Properties predicted by machine learning for real and hypothetical materials (not first-principles results)

With ML-r2SCAN+U, we obtain for PO2 (P21/c) (at 300 K) a kL (no isotope scattering) of 2.67 W/m·K.

Calculations on SrCaHfPtO₆ (P4/nmm) (temp. 300 K) with ML-r2SCAN+U yield a kL (no isotope scattering) of 4.1 W/m·K.

With ML-r2SCAN+rVV10, we obtain for Ag₂CdSiTe₃S (Cm) (temp. 300 K) a kL (no isotope scattering) of 0.60 W/m·K.

Calculations on BaSi4Te2 (Pnma) (at 300 K) with ML-r2SCAN+rVV10 yield a kL (no isotope scattering) of 2.23 W/m·K.

Calculations on Pb₂S₃ (Pnma) with ML-r2SCAN+rVV10 yield a lattice contribution to the thermal conductivity at 300 K (directional average, single isotope per element, r2SCAN + BTE) of 1.02 W/m·K.

With ML-r²SCAN, we obtain for EuAl₃(BO₃)₄ (C2) (temp. 300 K) a kL (no isotope scattering) of 5.8 W/m·K.

With ML-r2SCAN+rVV10, we obtain for Sr₂GaBiO (P2₁/m) (temp. 300 K) a kL (no isotope scattering) of 2.56 W/m·K.

With ML-r²SCAN, we obtain for BaCaAsF (P4/nmm) (at 300 K) a kL (no isotope scattering) of 3.3 W/m·K.